ML-r2SCAN+rVV10 with HSE06 band edges gives the point defect V_S in orthorhombic MgZn4Te4S (Imm2) (remark: further charges may be stable) an acceptor level (0/-) above Ev of 1.88 eV.